| crystal | space group | method | enthalpy of formation [eV atom⁻¹] |
|---|---|---|---|
| AgIn6Na2Rb3Se12 | C2/m | ML-r²SCAN+rVV10 | -0.95 |
| UC5O6N2H2 | C2/c | ML-r²SCAN+rVV10 | -1.13 |
| ScTaC2 | R-3m | ML-r²SCAN | -0.84 |
| OSb2Se2 | C2 | ML-r²SCAN+D4 | -0.62 |
| Co3N4W | Pmn2_1 | ML-r²SCAN | -0.12 |
| Au3PdZr | P2_1/m | ML-r²SCAN | -0.53 |
| Ba2Ca(AsO4)2 | R-3m | ML-r²SCAN | -2.51 |
| Au3Ga4La2Zn | P-4m2 | ML-r²SCAN | -0.72 |
| Sc5CoRu4 | P4/mmm | ML-r²SCAN | -0.51 |
| AlN16Ti8Zn7 | P1 | ML-r²SCAN | -1.13 |
| Cr7Mo7VZr | I4mm | ML-r²SCAN | 0.11 |
| AuEr2Sb | P2_1/m | ML-r²SCAN | -1.08 |
| Al3Ca2Hf2O12Y | I4_1/acd | ML-r²SCAN | -3.57 |
| Ga9Lu3O37Rb6Re2Y6 | P6_3cm | ML-r²SCAN | -2.67 |
| Ca2ScAgTe4 | P2/m | ML-r²SCAN+rVV10 | -1.37 |
| C20H14I2N4O2 | P-1 | ML-r²SCAN+rVV10 | 0.01 |